Machine-learning estimates, not calculations

{"formula": "TmTl(111)/Cr3C(010) stack", "xc": "surrogate r²SCAN+rVV10", "ideal work of separation [J/m^2]": 3.53}
{"formula": "CdGeAs2(100)/AgIn5Se8(001) stack", "xc": "surrogate r²SCAN+rVV10", "ideal work of separation [J/m^2]": 0.45}
{"formula": "K2S(111)/BeSe(110) stack", "xc": "surrogate r²SCAN+rVV10", "ideal work of separation [J/m^2]": 0.24}
{"formula": "Ti(0001)/TaSi2(0001) stack", "xc": "surrogate r²SCAN+rVV10", "ideal work of separation [J/m^2]": 4.84}
{"formula": "ZrRu(111)/KZnF3(110) stack", "xc": "surrogate r²SCAN+rVV10", "remark": "this method failed a lab check: work of separation", "ideal work of separation [J/m^2]": 1.92}
{"formula": "PdGa(100)/B(01-12) stack", "xc": "surrogate r²SCAN+rVV10", "remark": "this method failed a lab check: work of separation", "ideal work of separation [J/m^2]": 3.12}
{"formula": "LiGa(111)/YB2(10-10) stack", "xc": "surrogate r²SCAN+rVV10", "ideal work of separation [J/m^2]": 2.83}
{"formula": "ScPt3(111)/Tb(0001) stack", "xc": "surrogate r²SCAN+rVV10", "ideal work of separation [J/m^2]": 4.02}
{"formula": "ZrSi(001)/Ru(10-11) stack", "xc": "surrogate r²SCAN+rVV10", "ideal work of separation [J/m^2]": 4.75}
{"formula": "Fm-3m TaC(100) on P-3m1 Ni2In3(10-10)", "xc": "surrogate r²SCAN+rVV10", "ideal work of separation [J/m^2]": 2.15}
{"formula": "Cmcm NiB(111) on I4/mmm Bi2O2Te(101)", "xc": "surrogate r²SCAN+rVV10", "remark": "this method failed a lab check: work of separation", "ideal work of separation [J/m^2]": 0.99}
{"formula": "Ir4Si5(001)/Ca2GeO4(101) stack", "xc": "surrogate r²SCAN+rVV10", "remark": "this method failed a lab check: work of separation", "ideal work of separation [J/m^2]": 1.5}
{"formula": "MgF2(101)/BaSb2O6(11-20) stack", "xc": "surrogate r²SCAN+rVV10", "ideal work of separation [J/m^2]": 0.92}
{"formula": "Yb(111)/PtSi(011) stack", "xc": "surrogate r²SCAN+rVV10", "ideal work of separation [J/m^2]": 2.88}
{"formula": "Pm-3n Mo3Ge(110) on P63/mmc TiSe(10-10)", "xc": "surrogate r²SCAN+rVV10", "ideal work of separation [J/m^2]": 3.02}
{"formula": "FeRh(110)/RbDyO2(10-14) stack", "xc": "surrogate r²SCAN+rVV10", "remark": "this method failed a lab check: work of separation", "ideal work of separation [J/m^2]": 1.3}
{"formula": "rhombohedral GeTe(11-20)/Li3NbO4(110) stack", "xc": "surrogate r²SCAN+rVV10", "ideal work of separation [J/m^2]": 0.53}
{"formula": "hexagonal MoTe2(0001)/ZnSiO3(010) stack", "xc": "surrogate r²SCAN+rVV10", "ideal work of separation [J/m^2]": 0.31}
{"formula": "Fm-3m CoSi2(110) on P42/mnm CrO2(100)", "xc": "surrogate r²SCAN+rVV10", "ideal work of separation [J/m^2]": 2.66}
{"formula": "monoclinic MoO2(010)/Nb5Si3(101) stack", "xc": "surrogate r²SCAN+rVV10", "ideal work of separation [J/m^2]": 2.54}
{"formula": "Ta2B(001)/BiOCl(001) stack", "xc": "surrogate r²SCAN+rVV10", "remark": "this method failed a lab check: work of separation", "ideal work of separation [J/m^2]": 0.92}
{"formula": "Ru5Si3(100)/Zr3Si(100) stack", "xc": "surrogate r²SCAN+rVV10", "ideal work of separation [J/m^2]": 4.82}
{"formula": "Fm-3m LiCl(100) on Fm-3m Ar(100)", "xc": "surrogate r²SCAN+rVV10", "ideal work of separation [J/m^2]": 0.14}
{"formula": "LiBr(110)/rhombohedral LaAlO3(10-14) stack", "xc": "surrogate r²SCAN+rVV10", "ideal work of separation [J/m^2]": 0.83}